{"formula": "As5Pt6SbSn", "sg": "Pm-3m, No. 221", "xc": "ML-r²SCAN", "E_coh [eV/atom]": 4.48}